The following values are all machine-learning estimates of the named functional's results, rather than calculations or measurements. Some random noise has been added.

For a single Ga atom replacing Si at the interface that Si(110) forms with ScAg (remark: an idealized interface), ML-r2SCAN gives the interfacial dopant segregation energy as -0.95 eV.
The predicted interstitial detachment energy (cost of moving the added interstitial far from the cluster, all species neutral) for the vacancy-dopant cluster Bi3V in Si after capturing the Ag_i defect, using ML-HSE06, is 1.60 eV.
For the Y(0001)/δ-MoN-type MoN(10-10) stack with 3.1e14 B atoms per square centimetre between the layers (remark: this method has passed no lab check, and failed one on pairs that react), ML-r2SCAN+rVV10 gives the relaxed separation energy per unit area as 2.7 J/m².
According to ML-r2SCAN, the segregation energy per dopant atom for a single N atom replacing Ge placed at the Na (bcc)-on-Ge(111) interface (remark: an idealized interface) equals -1.7 eV.
For Sn occupying one Mg site next to substitutional Sb on the O site in MgO (remark: all defects neutral), the binding energy expected from ML-HSE06 is 5.3 eV.
